Calculated results with some random noise added

SrTiO3 (I4/mcm), interstitial Hf diffusion, tetragonal, charge +4 by approximate r2SCAN -> diffusion barrier (in all three dimensions) 3.04 eV
MgO (Fm-3m), In_i [+3], rock-salt by approximate r2SCAN (remark: In r2SCAN a form with the displaced host atom further from the guest, or the host further rearranged, lies up to 0.9 eV below the lowest compact form) -> hopping barrier for long-range diffusion (in all three dimensions) 1.54 eV
HfO2 (P21/c), interstitial Ru diffusion, monoclinic, charge +1, unpaired electrons: 1 by approximate r2SCAN -> diffusion barrier (within the (1 0 0) plane) 2.88 eV
In2O3, Cu on interstitial sites with charge +2, bixbyite, unpaired electrons: 1 by approximate r2SCAN -> migration barrier (in all three dimensions) 0.52 eV
Rh, Ag_Rh–V_Rh complex, fcc by approximate r2SCAN -> migration barrier (in all three dimensions) 1.84 eV
GaAs (F-43m), S_As with a neighbouring V_As [+2], zinc-blende by approximate r2SCAN (remark: The guest and the vacancy have formal charges of one sign, so they may repel, and be kept together only by the definition) -> activation energy for migration (in all three dimensions) 2.19 eV
AlN (P63mc), Sc on Al moving with a neighbouring V_Al in the -3 charge state, wurtzite by approximate HSE06 -> long-range migration barrier (within the (0 0 1) plane) 2.56 eV
BAs (F-43m), O(i), q = 0, zinc-blende by approximate r2SCAN -> migration barrier (in all three dimensions) 2.75 eV
wurtzite BeO, +2 state of Mo atom at an interstitial site, unpaired electrons: 2 by approximate HSE06 -> kinetic barrier to long-range diffusion (within the (0 0 1) plane) 1.75 eV
SiGe, ordered as zinc blende (the real alloy is random), Ru_i^0, unpaired electrons: 2 by approximate r2SCAN (remark: The search reached its limit of time before it had tried every likely hop, so a lower path is likelier than usual) -> migration energy (in all three dimensions) 0.99 eV
diamond, Mg interstitial, q = +2 by approximate HSE06 -> kinetic barrier to long-range diffusion (in all three dimensions) 1.91 eV
YOF, interstitially diffusing Au in charge state -1, rhombohedral by approximate r2SCAN (remark: In r2SCAN a form with the displaced host atom further from the guest, or the host further rearranged, lies up to 0.4 eV below the lowest compact form) -> migration barrier (within the (0 0 1) plane) 0.03 eV
InGaZnO4 (P2/m), Pt migration by the interstitial mechanism, ordered crystalline, charge +2 by approximate r2SCAN -> migration barrier (along [0 1 0]) 2.21 eV
TiO2 (I41/amd), interstitial Cu in charge state +2, anatase, unpaired electrons: 1 by approximate r2SCAN -> migration barrier (in all three dimensions) 1.17 eV
3C-SiC, interstitially diffusing N in the 0 charge state, unpaired electrons: 1 by approximate HSE06 -> activation energy for migration (in all three dimensions) 2.19 eV
GeO2, Ru on interstitial sites [+2], rutile by approximate HSE06 -> migration barrier (along [1 0 0]) 2.77 eV
Y3Al5O12, diffusing Sb interstitials in charge state +5, garnet by approximate r2SCAN (remark: In r2SCAN a form with the displaced host atom further from the guest, or the host further rearranged, lies up to 0.6 eV below the lowest compact form) -> energy barrier for diffusion (excluding formation) (in all three dimensions) 2.8 eV
germanium, Ga interstitial carrying total charge +1 by approximate HSE06 -> diffusion barrier (in all three dimensions) 1.1 eV
ZnO (P63mc), sulfur migration by the vacancy mechanism, wurtzite, on O's site, paired with a vacancy of O, charge 0 by approximate HSE06 (remark: In r2SCAN, at the highest saddle, a mostly filled level lies 0.18 eV above the host's conduction edge, so with that method's gap the defect may not hold this charge there) -> kinetic barrier to long-range diffusion (within the (0 0 1) plane) 2.69 eV
WSe2, diffusing Mo interstitials [+1], bulk 2H, unpaired electrons: 5 by approximate r2SCAN -> kinetic barrier to long-range diffusion (within the (0 0 1) plane) 0.88 eV
ZnS, interstitially diffusing F with charge -1, zinc-blende by approximate HSE06 -> diffusion barrier (in all three dimensions) 1.4 eV
Si3N4 (P63/m), +1 state of In interstitial, β-phase by approximate HSE06 -> migration enthalpy (along [0 0 1]) 0.09 eV